orthorhombic Hf3Sc5Ga3Cu2 (space group Pnma) by ML-r²SCAN => reflectance (dip in reflectance) 42.9 %
Cu2GaS3 (space group Cc) by ML-r²SCAN => states at the Fermi level 0.499 per eV per atom
rhombohedral HgGe6Te7 (space group R3) by ML-r2SCAN+rVV10 => Young's modulus 43.5 GPa
hexagonal Ge2Se2 (space group P-62m) by ML-r2SCAN+rVV10 shifted to the HSE06 gap => refractive index at long wavelengths 3.68
triclinic NaRe4Ag2S2O21 (space group P1) by ML-r2SCAN+U => largest atomic moment 0.50 μB
monoclinic SrCdP2O7 (space group P21/c) by ML-r²SCAN => electron polaron mass 0.94 m_e
Li4Mg3Ga (space group P4/mmm) by ML-r²SCAN => least unscreened plasma energy over polarisations 6.15 eV
orthorhombic ordered MgSe0.8S0.2 (space group Immm), Se-site F (FSe) by ML-r2SCAN with HSE06 band edges (remark: further charges may be stable) => transition level below conduction band (+1/0) 0.01 eV
monoclinic Al2Sb3O8 (space group C2/m) by ML-r2SCAN+U => elastic constant (C33) 186 GPa
tetragonal Ba2Be3Sb2O2 (space group P4/nmm) by ML-r²SCAN => elastic constant (C12) 46 GPa
monoclinic CuMn3O4 (space group C2) by ML-r2SCAN+U => minimum lattice thermal conductivity 1.07 W/(m K)
FeCoNi (space group P21) by ML-r²SCAN => density 8.63 g/cm³
monoclinic ZnPdAu4 (space group C2/m) by ML-r²SCAN => interband ε2 (0.5 eV) 58
triclinic CaGe2O5 (space group P-1) by ML-r²SCAN => vibrational free energy (298 K) 53 meV/atom
orthorhombic MgSnPb6Se8 (space group Immm) by ML-r²SCAN => cohesive energy 3.30 eV/atom
monoclinic Ba5LaPd4 (space group C2/m) by ML-r²SCAN (remark: probably metallic, and in good metals electrons carry most of the heat) => minimum lattice thermal conductivity 0.248 W/(m K)